Estimates, from a fitted model

# ML-estimated volume per atom V₀ [Å³]
AlGa2 17.98
TlInRb4S8 29.4
GaCO3F 10.61
Mg9Co4Cu2O14 9.85
Gd4Ti3O12 11.92
ScFe2Sb12 24.6
RbAlH2CO5 11.43
KNbO2F 13.66
CaCuN 15.58
RbLi2H4Cl3O2 15.43
LaBe2B5O11 10.09
YFeS3 19.61
LiAsSe 21.3
Br20Cs12Fe3Pb 38.9
C2H8PO4Cs4F 16.40
Na2Yb2B0.6Co1.4TeO10 11.41
SnP2Se3S3 (R3) 24.4
Cu6TiSe2Cl5O8 (No. 12) 16.45
NaAs2H5CO6 (No. 14) 11.34
Cs2SOF4 21.7
BSe4C4Br2N2F4 19.64
Ti3SbH6N 9.86
GaLi4Mg3O8 9.18
SrVSO5F (No. 61) 12.95
ZrGd 27.8
TaAlTeO6 12.62
Eu3Pb8 29.9
CuH5C2O4Br 10.94
Nb3Rb2Cl9 25.5
Ba3B10I2O17 13.92
CoH16Cl4I6N4 16.84
Cd3STe2 30.4